{"formula": "(001)-oriented GeInSb2 surface", "sg": "Pmma", "xc": "an ML model of the study of adsorption in HSE06 (starting from r2SCAN's structures)", "adsorption energy of H by HSE06 [eV]": 0.3}
{"formula": "(104)-oriented UOTe surface", "sg": "P4/mmm", "xc": "ML-r²SCAN", "adsorption energy of OOH by r2SCAN [eV]": 2.7}
{"formula": "(112)-oriented ordered ZnSe0.5Te0.5 surface", "sg": "P-4m2", "xc": "an ML model of the study of adsorption in HSE06 (starting from r2SCAN's structures)", "adsorption energy of CO by HSE06 [eV]": -0.3}
{"formula": "Ti2Cu2Zn", "sg": "Immm", "case": "(001) surface", "xc": "ML-RPBE", "adsorption energy of H by RPBE [eV]": -0.5}
{"formula": "(100)-oriented Ta2Pd5Mo5 surface", "sg": "C2/m", "xc": "ML-RPBE", "adsorption energy of H by RPBE [eV]": -0.5}
{"formula": "(20-1)-oriented Hf3SrH3 surface", "sg": "C2/m", "xc": "an ML model of the study of adsorption in HSE06 (starting from r2SCAN's structures)", "adsorption energy of H by HSE06 [eV]": -1.0}
{"formula": "(0001)-oriented CoNi2Si6 surface", "sg": "P-3m1", "xc": "ML-r²SCAN", "adsorption energy of H by r2SCAN [eV]": 0.0}
{"formula": "(11-21)-oriented ThCuAl surface", "sg": "P-62m", "xc": "an ML model of the study of adsorption in HSE06 (starting from r2SCAN's structures)", "adsorption energy of S by HSE06 [eV]": -3.1}
{"formula": "(100)-oriented UHf7Zn2 surface", "sg": "C2/m", "xc": "an ML model of the study of adsorption in HSE06 (starting from r2SCAN's structures)", "adsorption energy of S by HSE06 [eV]": -3.6}
{"formula": "Ni4Si7", "sg": "P-1", "case": "(112) surface", "xc": "ML-RPBE", "adsorption energy of OH by RPBE [eV]": -0.7}
{"formula": "Ti3Re2C4", "sg": "R-3m", "case": "(10-17) surface", "xc": "ML-RPBE", "adsorption energy of H by RPBE [eV]": -0.6}
{"formula": "(10-10)-oriented Cr2GeC surface", "sg": "P63/mmc", "xc": "ML-r²SCAN", "adsorption energy of H by r2SCAN [eV]": -0.1}
{"formula": "(110)-oriented Gd2Co2In surface", "sg": "Cmmm", "xc": "ML-RPBE", "adsorption energy of N by RPBE [eV]": -1.0}
{"formula": "(001)-oriented Ca2SrN2 surface", "sg": "I4/mmm", "xc": "an ML model of the study of adsorption in HSE06 (starting from r2SCAN's structures)", "adsorption energy of CO by HSE06 [eV]": -1.8}
{"formula": "(010)-oriented AgMnO3 surface", "sg": "Cmmm", "xc": "ML-r²SCAN", "adsorption energy of F by r2SCAN [eV]": 1.2}
{"formula": "(010)-oriented BeGaAlO4 surface", "sg": "Imma", "xc": "an ML model of the study of adsorption in HSE06+D4 (starting from r2SCAN's structures)", "adsorption energy of H by HSE06+D4 [eV]": 0.4}